Estimates, from a fitted model

Columns: ML-estimated volume per atom [Å³]; ML-estimated modulus of rigidity [GPa]; ML-estimated melting point [K]
CeRh2.25Fe0.75B2: 13.00 90 1791
Bi12 Ce1 Ru4: 26.1 31 1005
Tl<sub>0.94</sub>Ag<sub>0.06</sub>YSiS<sub>4</sub>: 24.0 19 1230
Ca<sub>3</sub>Ge<sub>2</sub>O<sub>9</sub>Zr [P2<sub>1</sub>/c]: 13.36 57 2020
PH<sub>4</sub>C<sub>6</sub>IO<sub>2</sub>F: 13.87 5.5 507
CaCr<sub>2</sub>Nd<sub>2</sub>O<sub>7</sub>: 11.91 100 2407
K<sub>5</sub>GeP<sub>3</sub>: 29.9 10 1011
Sm5In4Bi6: 28.9 27 1308
NdB2IO4: 15.44 30 1422
CaBeH<sub>4</sub>O<sub>4</sub>: 8.80 28 919
TiSi<sub>3</sub>Pt<sub>3</sub>: 14.80 65 1514
Ca<sub>2</sub>IrLuO<sub>6</sub>: 12.37 62 2004
Cs<sub>4</sub>Eu<sub>2</sub>Te<sub>5</sub>: 46.4 8 1188
Eu0.9Sr2.1Zn2Cu2P4: 20.5 45 1441
Ge<sub>0.9</sub>Sn<sub>0.1</sub>S: 21.6 20 817
Nd<sub>4</sub>Si<sub>4</sub>P<sub>5</sub>O<sub>22</sub> [C2/m]: 12.35 54 1558
Li<sub>0.64</sub>Ag<sub>0.36</sub>BiSe<sub>2</sub>: 24.8 19 1020
Cs<sub>4</sub>Fe<sub>2</sub>O<sub>2</sub>F<sub>5</sub>: 20.7 14 944
TbB<sub>2</sub>Rh<sub>2</sub>: 13.84 55 1991
La<sub>2</sub>O<sub>2</sub>(CN<sub>2</sub>): 15.92 28 1901
ZnH2WO5 [C2/c]: 10.91 29 911
Li<sub>5</sub>HN<sub>2</sub> [Pm]: 9.67 35 976
MnH5F3N2Cl3: 13.58 7.3 407
Ga<sub>4</sub>NP<sub>3</sub>: 17.90 62 1567